Estimated by a model fitted to DFT

crystal & theory & remark & work of separation [J/m²] \\
\hline
P63/mmc Nd(0001) on Fm-3m Mg2Ge(110) & ML-predicted r²SCAN+rVV10 & this method failed a lab check: work of separation & 1.6 \\
Ta$_5$B$_6$(010) (Cmmm) on NbIr$_3$(110) (Pm$\bar{3}$m) & ML-predicted r²SCAN+rVV10 & - & 6.1 \\
P63/mmc Mo2GaC(0001) on F-43m GaAs(111)A & ML-predicted r²SCAN+rVV10 & this method failed a lab check: work of separation & 2.9 \\
LaGa$_2$(10$\bar{1}$1) (P6/mmm) on TbZn(110) (Pm$\bar{3}$m) & ML-predicted r²SCAN+rVV10 & - & 2 \\
Ru$_5$Si$_3$(010) (Pbam) on Cu$_2$HgGeS$_4$(001) (I$\bar{4}$2m) & ML-predicted r²SCAN+rVV10 & this method failed a lab check: work of separation & 1.6 \\
P-3m1 Cs2PtC2(10-10) on Fd-3m MgIn2S4(100) & ML-predicted r²SCAN+rVV10 & - & 0.5 \\
SrSe(100) (Fm$\bar{3}$m) on AlInAs$_2$(100) (P$\bar{4}$m2) [zincblende (110)] & ML-predicted r²SCAN+rVV10 & - & 0.4 \\
Ti$_3$Se$_4$(11$\bar{2}$0) (P6$_3$/m) on Cu(110) (Fm$\bar{3}$m) & ML-predicted r²SCAN+rVV10 & - & 1.2 \\
I4/mcm Ir3Si(101) on Pm-3m TiIr3(100) & ML-predicted r²SCAN+rVV10 & - & 5.7 \\
Ba$_3$SnO(111) (Pm$\bar{3}$m) on GeSe(100) (Pnma) & ML-predicted r²SCAN+rVV10 & this method failed a lab check: work of separation & 1.2 \\
V$_6$Si$_5$(011) (Ibam) on Mo$_2$B(101) (I4/mcm) & ML-predicted r²SCAN+rVV10 & - & 4.7 \\
GeO$_2$(10$\bar{1}$0) (P3$_1$21) on AlF$_3$(10$\bar{1}$1) (R$\bar{3}$c) & ML-predicted r²SCAN+rVV10 & - & 1.9 \\
InTe(100) (Fm$\bar{3}$m) on V$_2$AlC(10$\bar{1}$0) (P6$_3$/mmc) & ML-predicted r²SCAN+rVV10 & - & 1.1 \\
ZrS(001) (P4/nmm) on Fe(110) (Im$\bar{3}$m) & ML-predicted r²SCAN+rVV10 & - & 2 \\
NaInS$_2$(10$\bar{1}$4) (R$\bar{3}$m) on Ca$_3$WO$_6$(010) (P2$_1$/c) & ML-predicted r²SCAN+rVV10 & - & 0.9 \\
PtAs$_2$(110) (Pa$\bar{3}$) on BaF$_2$(110) (Fm$\bar{3}$m) & ML-predicted r²SCAN+rVV10 & - & 0.5 \\